Q: What does ML-r²SCAN give for a dilute Ba solute in Mn (Im-3m)?
A: The enthalpy of dissolution of the solute from its elemental form is 4.47 eV.

Q: What does ML-r²SCAN give for a dilute Si solute in Rh (Fm-3m)?
A: The enthalpy of dissolution of the solute from its elemental form is -1.57 eV.